Estimated by a model fitted to DFT

α-Al2O3, first-neighbour pair formed by substitutional Ca on the Al site and Fe on the Al sublattice; ML-predicted HSE06 (remark: shallow levels aren't counted); 0/-1 charge-state transition energy above the VBM: 1.76 eV
monoclinic Ga2O3, Ba on Ga's site next to Ca on Ga's site; ML-HSE06; binding energy, neutral complex from neutral partners: 1.05 eV
monoclinic HfO2, complex of a single Cu interstitial and substitutional Nb on the Hf site at nearest-neighbour separation; ML-estimated HSE06; binding energy (positive if they attract) (Nb_Hf(0) + Cu_i(+1) → Nb_Hf–Cu_i(+1)): 0.32 eV
zinc-blende ZnTe, As_Te-H_i pair; ML-predicted HSE06; Fermi-level-dependent binding energy at mid-gap: 1.19 eV
β-Si3N4, Ta_Si substitutional defect and P at a site normally held by N on neighbouring sites; ML-estimated HSE06; binding energy (positive if they attract) (Fermi level at mid-gap): 0.18 eV
anatase TiO2, Al on Ti's site next to Hf on Ti's site; ML-predicted HSE06; energy lowering upon pairing, Al_Ti(+1) + Hf_Ti(0) → Al_Ti–Hf_Ti(+1): 0.12 eV
zinc-blende BAs, interstitial Na atom as a nearest neighbour of interstitial Be; ML-estimated HSE06; neutral binding energy: 0.3 eV
wurtzite AlN, As on Al's site next to Nb on Al's site; ML-estimated HSE06 (remark: shallow levels aren't counted); E(+4/+2) − E_VBM: 1.88 eV